Pd7Ga10Al28Hf6Y6 (No. 160)
functional: ML-r²SCAN
shear modulus: 75 GPa

Rh8MgCa3 (No. 160)
functional: ML-r²SCAN
shear modulus: 55 GPa

Zr7H42C14Br6O9 (No. 2)
functional: ML-r2SCAN+rVV10
shear modulus: 7 GPa

CuV4Mg5 (No. 123)
functional: ML-r²SCAN
shear modulus: 38 GPa